Calculated results with some random noise added

bulk hexagonal BN, O on N's site next to O on N's site
functional: approximate HSE06
remark: the host may rearrange around O_N–O_N(-2)
binding energy of the -2 complex: 2.55 eV

α-quartz SiO2, P-on-Si substitution immediately neighbouring one F atom in an interstitial position
functional: approximate HSE06
remark: the host may rearrange around P_Si–F_i(-2); F_i can rearrange into a lower defect
binding energy of the -2 complex: 0.18 eV